| Formula | Symmetry | Case | Method | Result |
|---|---|---|---|---|
| Ba2 O4 Zr1 | Pbam | vacancy-mediated barium self-diffusion, ion charge: 2, path: the easiest | ML-r2SCAN on a learned potential's paths | migration barrier 0.6 eV |
| Fe2AuB2 | Pnnm | neutral Fe vacancy, Fe-rich | ML-r²SCAN | formation energy 1.3 eV |
| Ge2 Sc3 | P4/mbm | (301) facet | ML-RPBE | adsorption energy of CO by RPBE -2.3 eV |
| Li4 S6 Si1 Ti1 | C2 | - | ML-r2SCAN+U | hole mass 0.9 m_e |